Estimated by a model fitted to DFT

compound; space group; system; theory; remark; result
monoclinic Ga2O3; -; indium–lithium complex (In_Ga–Li_Ga); ML-predicted DFT-HSE06; shallow levels aren't counted; (+/0) donor level below the conduction band 3.13 eV
2H-MoS2; P6_3/mmc; manganese–carbon complex (Mn_Mo–C_i); ML-DFT-HSE06; -; binding energy of the complex (isolated defects minus complex) for Mn_Mo[-] + C_i[0] -> (Mn_Mo–C_i)[-] 0.76 eV
ferroelectric orthorhombic HfO2; -; tantalum–manganese complex (Ta_Hf–Mn_i); estimated DFT-HSE06; -; binding energy of the complex (isolated defects minus complex) for Ta_Hf[0] + Mn_i[-] -> (Ta_Hf–Mn_i)[-] 0.68 eV
CaF2; Fm-3m; Y on Ca's site next to interstitial Li; estimated DFT-HSE06; shallow levels aren't counted; (2+/0) transition level below the conduction band 1.44 eV
zinc-blende ZnSe; -; diffusion of interstitial antimony, +1 charge state; ML-predicted DFT-HSE06; -; migration barrier 0.63 eV
alpha-quartz GeO2; P3_121; fluorine–lanthanum complex (F_O–La_Ge); ML-estimated DFT-HSE06; -; binding energy of the complex (isolated defects minus complex) for F_O[+] + La_Ge[0] -> (F_O–La_Ge)[+] 1.5 eV
ZrSiO4; I41/amd; Ta on Zr's site next to a vacancy of O; surrogate DFT-HSE06; -; binding energy of the complex (isolated defects minus complex) for Ta_Zr[0] + Vac_O[0] -> (Ta_Zr–Vac_O)[0] 0.69 eV
3C-SiC; -; diffusion of interstitial arsenic, -1 charge state; surrogate DFT-HSE06; -; migration barrier 1.8 eV
BN; F-43m; copper–iron complex (Cu_i–Fe_i); ML-predicted DFT-HSE06; -; binding energy of the complex (isolated defects minus complex) for Cu_i[+] + Fe_i[+] -> (Cu_i–Fe_i)[2+] -0.23 eV
zinc-blende InP; -; fluorine–vacancy complex (F_P–Vac_P); estimated DFT-HSE06; -; binding energy of the complex (isolated defects minus complex) for F_P[0] + Vac_P[-] -> (F_P–Vac_P)[-] 0.75 eV
rhombohedral LiTaO3; -; diffusion of interstitial arsenic, +5 charge state; ML-DFT-r2SCAN; -; migration barrier 3.34 eV
Y3Al5O12; Ia-3d; Cr migration by the interstitial mechanism, garnet, charge 0; surrogate DFT-HSE06; -; migration barrier 0.63 eV
zinc-blende CdTe; -; scandium–silicon complex (Sc_Cd–Si_Cd); surrogate DFT-HSE06; -; binding energy of the complex (isolated defects minus complex) for Sc_Cd[+] + Si_Cd[0] -> (Sc_Cd–Si_Cd)[+] 0.2 eV
diamond cubic Si; -; complex of an interstitial lithium atom and an interstitial vanadium atom; ML-estimated DFT-HSE06; -; binding energy of the complex (isolated defects minus complex) for Li_i[+] + vanadium_i[0] + e⁻ -> (Li_i–vanadium_i)[0] 0.65 eV
YF3; Pnma; Pd migration by the interstitial mechanism, orthorhombic, charge +2; estimated DFT-r2SCAN; -; migration barrier 1.77 eV
diamond (C); -; arsenic–sodium complex (As_C–Na_i); ML-estimated DFT-HSE06; -; binding energy of the complex (isolated defects minus complex) for As_C[0] + Na_i[+] + e⁻ -> (As_C–Na_i)[0] 1.62 eV